ML estimates for known or invented materials.

Calculations on Pnma Sr3GeO(100) on P43212 Cu2S(101) with ML-r²SCAN+rVV10 with HSE06 band edges yield a valence offset (film less substrate) of 1.2 eV. Calculations on I4/mmm Sr2TiO4(001) on Pm-3m Ca3PN(100) with ML-r²SCAN+rVV10 with HSE06 band edges yield a valence offset (film less substrate) of -3.1 eV. With ML-r²SCAN+rVV10 with HSE06 band edges, we obtain for K₂MgH₄(001) (I4/mmm) grown on OsSb₂(110) (Pnnm) a valence offset (film less substrate) of -0.4 eV. With ML-r²SCAN+rVV10 with HSE06 band edges, we obtain for BeP₂(110) (C2/c) grown on BaSnO₃(100) (Pm3̄m) a valence offset (film less substrate) of 2.2 eV. Calculations on ThCu₂P₂(0001) (P3̄m1) grown on Ba₂ZnSb₂(110) (Ibam) with ML-r²SCAN+rVV10 with HSE06 band edges yield a valence offset (film less substrate) of -0.4 eV. With ML-r²SCAN+rVV10 with HSE06 band edges, we obtain for LuNbO₄(010) (C2/c) grown on Te₂O₅(100) (P2₁), fit 2 a valence offset (film less substrate) of 0.1 eV. Calculations on KMgF₃(100) (Pm3̄m) grown on CuGaO₂(011̄2) (R3̄m) with ML-r²SCAN+rVV10 with HSE06 band edges yield a valence offset (film less substrate) of -4.8 eV. With ML-r²SCAN+rVV10 with HSE06 band edges, we obtain for CaSnO₃(010) (Pnma) grown on Te(101̄0) (P3₁21) a valence offset (film less substrate) of -2.7 eV.